Formula	Symmetry	Case	Theory	Remark	Result
amorphous HfO2 covered by largely disordered Cr3Ca, with 7 O/nm² at the interface	-	-	ML-r2SCAN	a learned potential made the glass	unrelaxed work of adhesion 3.2 J m-2
indium arsenide	P6_3mc, #186	neutral In vacancy defect (Vac_In), In-rich	ML-r2SCAN+rVV10	-	formation energy 3.7 eV